Machine-learning estimates, not calculations

[ML-r2SCAN] GeO2 [P3121], Co migration by the interstitial mechanism, α-quartz, charge +1: migration barrier = 0.3 eV
[ML-predicted r2SCAN] rock-salt titanium(IV) carbide, diffusion of interstitial fluorine: migration barrier = 3.3 eV
[ML-estimated HSE06] rhombohedral yttrium oxide fluoride, Vac_Y-mediated Fe_Y diffusion, 3- charge state: migration barrier = 2.75 eV
[surrogate r2SCAN] gallium mononitride, diffusion of interstitial arsenic, 1+ charge state: migration barrier = 1.06 eV
[surrogate r2SCAN] hexagonal boron nitride, diffusion of interstitial platinum, 1+ charge state: migration barrier = 0.34 eV
[ML-predicted r2SCAN] fluorite-type calcium difluoride, diffusion of interstitial gallium, 1+ charge state: migration barrier = 1.25 eV
[ML-r2SCAN] Ge [Fd-3m], Hf migration by the interstitial mechanism, diamond-cubic, charge 0: migration barrier = 1.75 eV
[surrogate r2SCAN] bixbyite yttrium sesquioxide, diffusion of interstitial scandium, 1+ charge state: migration barrier = 1.69 eV
[ML-predicted r2SCAN] orthorhombic yttrium(III) fluoride, diffusion of interstitial tin, 4+ charge state: migration barrier = 2.08 eV
[ML-estimated HSE06] gallium(III) antimonide, Vac_Ga-mediated Hf_Ga diffusion, 2+ charge state: migration barrier = 1.85 eV
[ML-estimated r2SCAN] ZnTe [F-43m], Mn migration by the interstitial mechanism, zinc-blende, charge +2: migration barrier = 0.67 eV
[ML-estimated HSE06] magnesium monoxide, diffusion of interstitial chlorine, 3+ charge state: migration barrier = 1.66 eV
[estimated r2SCAN] LaAlO3 [R-3c], Si migration by the interstitial mechanism, rhombohedral, charge -2: migration barrier = 1.43 eV
[ML-predicted r2SCAN] zinc-blende ZnS, diffusion of interstitial beryllium, 2+ charge state: migration barrier = 0.85 eV
[ML-estimated HSE06] cadmium(II) telluride, Vac_Cd-mediated Hf_Cd diffusion, 1- charge state: migration barrier = 1.41 eV
[ML-predicted r2SCAN] LiTaO3 [R3c], Ag migration by the interstitial mechanism, rhombohedral, charge 0: migration barrier = 1.23 eV